Machine-learning estimates, not calculations

With surrogate HSE, we obtain for the Li–vacancy complex (Li_Hf–Va_Zr) in ordered Hf0.5Zr0.5O2 (space group Pc, monoclinic) (an ordered alloy) a binding energy (positive = bound) for neutral pair from neutral constituents of 1.41 eV.
Calculations on diffusion of interstitial Sc in ZnS (space group F-43m, cubic) (zinc-blende, q=+1) with surrogate HSE yield a migration barrier of 1.17 eV.
With estimated HSE, we obtain for the Fe–Zr complex (Fe_Si–Zr_Si) in hafnon (HfSiO4) a binding energy (positive = bound) for Fe_Si^{2-} + Zr_Si^{0} ⇌ (Fe_Si–Zr_Si)^{2-} of 0.23 eV.
Calculations on the Cl–F complex (Cl_Si–F_i) in diamond cubic Si (space group Fd-3m, cubic) with ML-predicted HSE yield a binding energy (positive = bound) for Fermi energy at the valence band edge of 1.16 eV.
Calculations on the Al–N complex (Al_Si–N_i) in 4H-SiC with estimated HSE (remark: shallow levels aren't counted) yield an E_CBM - E(2+/+) of 2.99 eV.
With ML-predicted HSE, we obtain for the Cr–O complex (Cr_i–O_i) in monoclinic ZrO2 (space group P21/c, monoclinic) a binding energy (positive = bound) for Cr_i^{-} + O_i^{2-} ⇌ (Cr_i–O_i)^{3-} of -0.05 eV.
Calculations on a vacancy of O next to interstitial Cr in cubic Sc2O3 (space group Ia-3) with ML-predicted HSE (remark: shallow levels aren't counted) yield an E(2+/+) - E_VBM of 3.51 eV.
Calculations on the Na–Co complex (Na_Al–Co_i) in 2H-AlN with surrogate HSE yield a binding energy (positive = bound) for neutral pair from neutral constituents of 6.11 eV.